Estimated by a model fitted to DFT

1. CdZnTe<sub>2</sub> (001) (P-4m2) [zincblende (100)]/MgO (100) (Fm-3m) junction: ML-r²SCAN+rVV10 W<sub>sep</sub> 0.37 J m-2
2. VRh<sub>3</sub> (110) (Pm-3m)/LiGa (110) (Fd-3m) junction: ML-r²SCAN+rVV10 W<sub>sep</sub> 3.39 J m-2
3. ZrN (100) (Fm-3m)/K<sub>2</sub>MgH<sub>4</sub> (001) (I4/mmm) junction: ML-r²SCAN+rVV10 (remark: this method failed a lab check: work of separation) W<sub>sep</sub> 0.56 J m-2
4. Ru<sub>5</sub>Si<sub>3</sub> (100) (Pbam)/CdS (10-10) (P6<sub>3</sub>mc) junction: ML-r²SCAN+rVV10 (remark: this method failed a lab check: work of separation) W<sub>sep</sub> 1.7 J m-2
5. HfH<sub>2</sub> (101) (I4/mmm)/Nb<sub>3</sub>Si (110) (P4<sub>2</sub>/n) junction: ML-r²SCAN+rVV10 W<sub>sep</sub> 3.33 J m-2
6. Ni<sub>2</sub>Si (100) (Pnma)/Tc (0001) (P6<sub>3</sub>/mmc) junction: ML-r²SCAN+rVV10 W<sub>sep</sub> 4.41 J m-2
7. Fm-3m Th(100) on Cmcm MgTi2O5(110): ML-r²SCAN+rVV10 (remark: this method failed a lab check: work of separation) W<sub>sep</sub> 1.71 J m-2
8. Immm LiC(011) on P-3m1 Pr2O2Se(01-11): ML-r²SCAN+rVV10 W<sub>sep</sub> 0.72 J m-2
9. Ti (10-10) (P6<sub>3</sub>/mmc)/KPrS<sub>2</sub> (10-14) (R-3m) junction: ML-r²SCAN+rVV10 (remark: this method failed a lab check: work of separation) W<sub>sep</sub> 1.54 J m-2
10. Fm-3m Rh(111) on P4/nmm CaHI(001): ML-r²SCAN+rVV10 (remark: this method failed a lab check: work of separation) W<sub>sep</sub> 0.62 J m-2
11. Pt<sub>2</sub>Te<sub>3</sub> (0001) (R-3m)/LaSeF (0001) (P6<sub>3</sub>/mmc) junction: ML-r²SCAN+rVV10 (remark: this method failed a lab check: work of separation) W<sub>sep</sub> 0.5 J m-2
12. TaN (10-10) (P-6m2)/LaSn<sub>3</sub> (100) (Pm-3m) junction: ML-r²SCAN+rVV10 W<sub>sep</sub> 1.84 J m-2